Estimated by a model fitted to DFT

- Zr5Te4(100)/hafnium ditelluride (0001) junction: surrogate r2SCAN+rVV10 work of separation 0.3 J/m²